non-crystalline SiO2-Al2O3-MgO (25.9 mol% MgO and 17.6 mol% Al2O3, balance SiO2) was studied in ML-HSE06 (remark: a learned potential made the glass), where its estimated band gap (tail states included) equals 5.48 eV.